{"compound": "interface of Al₀.₁₈₇₅Ga₀.₈₁₂₅As₀.₈₇₅P₀.₁₂₅ with Zn₀.₃₁₂₅Cd₀.₂₅Mg₀.₄₃₇₅Se on GaSb(001)", "method": "ML-HSE06 + SOC", "remark": "this method failed a lab check", "electron barrier from the first layer into the second [eV]": 0.37}
{"compound": "Ga₂S₃", "space_group": "P2₁/c", "method": "ML-DFT-HSE06", "predicted band gap [eV]": 3.37}
{"compound": "ML ZrNCl in contact with Td-WTe₂", "method": "ML-r2SCAN+rVV10 with HSE06 band edges", "remark": "this method failed a lab check", "electron barrier [eV]": 0.21}
{"compound": "amorphous Si₁₇Te₁₃S₇₀", "method": "ML-r2SCAN+D3", "remark": "a learned potential made the glass", "formation energy [eV/atom]": -0.27}